ML estimates for possibly hypothetical materials (not simulated directly):

When Ag hopping between interstitial positions in AgLa₃GeTe₇ [P6₃] (ion charge: 1, path: the easiest) is calculated with ML-r2SCAN on a learned potential's paths, the migration barrier is 0.27 eV.